{"compound": "ZrTi3O8", "space_group": "P2, No. 3", "method": "ML-HSE", "static dielectric constant ε0": 53.8}
{"compound": "Ba5SiBi2Se7O2", "space_group": "P-3m1, No. 164", "method": "ML-r²SCAN and r²SCAN+rVV10", "static dielectric constant ε0": 27.2}
{"compound": "RaSr3O4", "space_group": "P21, No. 4", "method": "ML-PBE0", "static dielectric constant ε0": 20.5}
{"compound": "SrAlNTe", "space_group": "P63mc, No. 186", "method": "ML-r²SCAN", "static dielectric constant ε0": 11.2}